Na5CoF8 (sodium cobalt fluoride) (#65) was studied in ML-r2SCAN+U, where its valence-band hole effective mass equals 37 mₑ.
GaSb2 (gallium antimonide) (#96) was studied in ML-r2SCAN+rVV10, where its valence-band hole effective mass equals 0.54 mₑ.
Within ML-DFT-r2SCAN, La2Ta3N7 (lanthanum tantalum nitride) (#15) is found to have a valence-band hole effective mass of 1.21 mₑ.
Within ML-r2SCAN+rVV10, Gd7ZnH7CN9Cl7 (#9) is found to have a valence-band hole effective mass of 10.0 mₑ.
Within ML-r2SCAN+rVV10, HfGeF8 (#66) is found to have a valence-band hole effective mass of 6.9 mₑ.
Within ML-r2SCAN+U, Tl2Mn2TeO6 (#12) is found to have a valence-band hole effective mass of 1.77 mₑ.
NASICON-type AgHf2(PO4)3 was studied in ML-DFT-r2SCAN, where its valence-band hole effective mass equals 5.6 mₑ.
C26H36Cd2N2Se6 (#2) was studied in ML-r2SCAN+rVV10, where its valence-band hole effective mass equals 6.2 mₑ.
SrMnSi2S6 (#15) was studied in ML-r2SCAN+rVV10, where its valence-band hole effective mass equals 3.9 mₑ.
C12H18Cl2 (P21/c) was studied in ML-r2SCAN+rVV10, where its valence-band hole effective mass equals 6.3 mₑ.
Fr2HgBr2F2 (#139) was studied in ML-r2SCAN+rVV10, where its valence-band hole effective mass equals 2.36 mₑ.
C11H10Br2O (#9) was studied in ML-r2SCAN+rVV10, where its valence-band hole effective mass equals 7.6 mₑ.
Within ML-DFT-r2SCAN, TcGaGe (technetium gallium germanide) (#63) is found to have a valence-band hole effective mass of 0.36 mₑ.
Within ML-DFT-r2SCAN, InAs3O9 (#9) is found to have a valence-band hole effective mass of 7.4 mₑ.
Within ML-r2SCAN+U+rVV10, TaCl3 (C2/m) is found to have a valence-band hole effective mass of 6.0 mₑ.
Within ML-DFT-r2SCAN, LiLaSbH (#129) is found to have a valence-band hole effective mass of 0.33 mₑ.
Within ML-r2SCAN+rVV10, Ga4Ge6Sb2Te2S9 (#148) is found to have a valence-band hole effective mass of 0.75 mₑ.
C2H7K2NO13V2 (#2) was studied in ML-r2SCAN+U, where its valence-band hole effective mass equals 25.2 mₑ.
Cs2Mg2NiH6 (cesium magnesium nickel hydride) (#6) was studied in ML-DFT-r2SCAN, where its valence-band hole effective mass equals 1.78 mₑ.
Within ML-r2SCAN+U+rVV10, nchwaningite (Mn2SiO3(OH)2·H2O) is found to have a valence-band hole effective mass of 15.4 mₑ.
Within ML-r2SCAN+rVV10, Tl2OsBr2I4 (C2/m) is found to have a valence-band hole effective mass of 1.98 mₑ.
Ca4(HF2)(AsF6)3F4 (#2) was studied in ML-DFT-r2SCAN, where its valence-band hole effective mass equals 27.2 mₑ.
SbAsPCl13 (#36) was studied in ML-r2SCAN+rVV10, where its valence-band hole effective mass equals 7.4 mₑ.
Hg3SbI2Cl (Pm) was studied in ML-r2SCAN+rVV10, where its valence-band hole effective mass equals 0.259 mₑ.
Within ML-r2SCAN+rVV10, FrHF (I4/mmm) is found to have a valence-band hole effective mass of 2.76 mₑ.
BaCeV2O8 (barium cerium vanadium oxide) (#12) was studied in ML-DFT-r2SCAN, where its valence-band hole effective mass equals 3.4 mₑ.
Rb3Sr2PaS6 (rubidium strontium protactinium sulfide) (#12) was studied in ML-r2SCAN+rVV10, where its valence-band hole effective mass equals 3.14 mₑ.
SmCdO2Br (#11) was studied in ML-DFT-r2SCAN, where its valence-band hole effective mass equals 2.10 mₑ.
MgSc3GeN5 (#146) was studied in ML-DFT-r2SCAN, where its valence-band hole effective mass equals 1.16 mₑ.
Within ML-r2SCAN+U, Cs3Ni2F7 (I4/mmm) is found to have a valence-band hole effective mass of 15.9 mₑ.
Ba2InTaO6 (Fm-3m) was studied in ML-DFT-r2SCAN, where its valence-band hole effective mass equals 2.01 mₑ.
ZrSn2RhO6 (zirconium tin rhodium oxide) (#14) was studied in ML-DFT-r2SCAN, where its valence-band hole effective mass equals 2.24 mₑ.